Machine-learning estimates, not calculations

The Cu-Nb pair (Cu_i–Nb_Hf) in monoclinic hafnia (space group P21/c) was studied in ML-predicted HSE06 (remark: shallow levels aren't counted), where its transition level above valence band (+1/0) equals 4.09 eV.
Within ML-estimated HSE06, Ga on Al's site next to interstitial C in alpha-Al2O3 (space group R-3c) is found to have a binding energy (positive if they attract) (between neutral defects) of 0.22 eV.
Within surrogate HSE06, the O-Li pair (O_i–Li_Al) in AlN (aluminum nitride) is found to have a binding energy (positive if they attract) (Fermi level at the conduction band's bottom) of -1.38 eV.
C_i migration in bixbyite indium(III) oxide (neutral charge state) was studied in ML-estimated r2SCAN, where its migration barrier equals 1.93 eV.
The Y-Li pair (Y_Si–Li_Si) in β-silicon nitride (space group P63/m) was studied in ML-predicted HSE06, where its binding energy (positive if they attract) (Li_Si(-3) + Y_Si(-1) → Li_Si–Y_Si(-4)) equals -1.43 eV.
Within estimated HSE06, the Zr-Hf pair (Zr_Ge–Hf_Ge) in hexagonal germania is found to have a binding energy (positive if they attract) (Hf_Ge(0) + Zr_Ge(0) → Hf_Ge–Zr_Ge(0)) of 0.01 eV.
Within ML-predicted HSE06, the K-P pair (K_i–P_Sc) in bixbyite scandia (remark: shallow levels aren't counted) is found to have a transition level above valence band (-1/-3) of 5.03 eV.
Within ML-HSE06, the Au-Al pair (Au_Si–Al_Si) in Si (silicon) is found to have a binding energy (positive if they attract) (Al_Si(-1) + Au_Si(-1) → Al_Si–Au_Si(-2)) of 0.31 eV.
The O-Ag pair (O_i–Ag_Ga) in GaN (gallium(III) nitride) was studied in estimated HSE06 (remark: shallow levels aren't counted), where its transition level above valence band (+1/0) equals 0.39 eV.
Within ML-HSE06, the Si-Fe pair (Si_Ga–Fe_Ga) in monoclinic gallium(III) oxide is found to have a binding energy (positive if they attract) (Fe_Ga(-1) + Si_Ga(+1) → Fe_Ga–Si_Ga(0)) of 0.47 eV.
Within ML-HSE06, the Re-F pair (Re_Mg–F_O) in MgO (magnesia) is found to have a binding energy (positive if they attract) (F_O(+1) + Re_Mg(0) → F_O–Re_Mg(+1)) of 0.17 eV.
Within ML-HSE06, the Ta-S pair (Ta_In–S_O) in InGaZnO4 (IGZO) (space group P2/m) (chemically ordered alloy) is found to have a binding energy (positive if they attract) (S_O(+2) + Ta_In(+2) → S_O–Ta_In(+4)) of -1.02 eV.
Within ML-predicted HSE06, Sb on Be's site next to interstitial Fe in wurtzite BeO (space group P63mc) is found to have a binding energy (positive if they attract) (Sb_Be(+1) + Fe_i(+1) → Sb_Be–Fe_i(+2)) of -0.39 eV.
Sn on Si's site next to interstitial C in α-quartz SiO2 (space group P3221) was studied in surrogate HSE06, where its binding energy (positive if they attract) (Sn_Si(0) + C_i(-1) → Sn_Si–C_i(-1)) equals 1.48 eV.
The Ni-Mg pair (Ni_i–Mg_Ti) in rutile titania (space group P42/mnm) was studied in ML-estimated HSE06, where its binding energy (positive if they attract) (between neutral defects) equals 4.23 eV.
Mg on Al's site next to Zn on Al's site in zinc-blende AlAs (space group F-43m) was studied in surrogate HSE06, where its binding energy (positive if they attract) (Fermi level at the valence band's top) equals -0.08 eV.
The Zr-Ga pair (Zr_Zn–Ga_Zn) in ZnTe (zinc telluride) was studied in ML-predicted HSE06 (remark: shallow levels aren't counted), where its transition level above valence band (+1/-1) equals 2.04 eV.
The Zr-Mg pair (Zr_O–Mg_Zr) in ZrSiO4 (zirconium orthosilicate) (space group I41/amd) was studied in surrogate HSE06, where its binding energy (positive if they attract) (Mg_Zr(-2) + Zr_O(+4) → Mg_Zr–Zr_O(+2)) equals 3.88 eV.
Within estimated r2SCAN, diffusion of N-site B via N vacancies in WC-type tantalum mononitride is found to have a migration barrier of 4.44 eV.
Within ML-predicted r2SCAN, Lu_i migration in GaAs (gallium(III) arsenide) (3+ charge state) is found to have a migration barrier of 1.61 eV.
Diffusion of Si-site Mn via Si vacancies in 3C-silicon carbide (2+ charge state) was studied in ML-predicted HSE06, where its migration barrier equals 5.97 eV.
Within ML-predicted HSE06, the As-Al pair (As_O–Al_Y) in cubic yttria (space group Ia-3) is found to have a binding energy (positive if they attract) (Al_Y(0) + As_O(+1) → Al_Y–As_O(+1)) of 1.68 eV.
Within ML-predicted HSE06, Ni on Zr's site next to interstitial Na in monoclinic ZrO2 (space group P21/c) is found to have a binding energy (positive if they attract) (Ni_Zr(+1) + Na_i(+1) → Ni_Zr–Na_i(+2)) of 0.26 eV.
The Sr-Ca pair (Sr_Hf–Ca_Zr) in ordered Hf0.5Zr0.5O2 (space group Pc) (chemically ordered alloy) was studied in surrogate HSE06, where its binding energy (positive if they attract) (Ca_Zr(-2) + Sr_Hf(0) → Ca_Zr–Sr_Hf(-2)) equals 0.56 eV.
Within ML-HSE06, Re on Mo's site next to interstitial Be in 2H-MoS2 (space group P63/mmc) is found to have a binding energy (positive if they attract) (Fermi level at the conduction band's bottom) of 0.24 eV.
Ti on C's site next to interstitial Cl in C (space group Fd-3m) was studied in ML-estimated HSE06 (remark: shallow levels aren't counted), where its transition level above valence band (+1/0) equals 2.87 eV.
Within ML-estimated r2SCAN, interstitial vanadium diffusion in rhombohedral LAO (2+ charge state) is found to have a migration barrier of 2.12 eV.
Zr on Sr's site next to a vacancy of O in tetragonal SrTiO3 (space group I4/mcm) was studied in ML-HSE06, where its binding energy (positive if they attract) (Fermi level at the host's own trapped hole's level) equals 0.06 eV.
Within ML-HSE06, Br_i migration in orthorhombic yttrium trifluoride (1- charge state) is found to have a migration barrier of 0.82 eV.
Within ML-estimated r2SCAN, diffusion of Zn-site Ba via Zn vacancies in zinc-blende ZnS (2- charge state) is found to have a migration barrier of 1.85 eV.
Within estimated r2SCAN, C migration by the interstitial mechanism in InP (space group F-43m) (zinc-blende, charge -2) is found to have a migration barrier of 1.26 eV.
Within surrogate r2SCAN, diffusion of Al-site Na via Al vacancies in Al (aluminum) is found to have a migration barrier of 1 eV.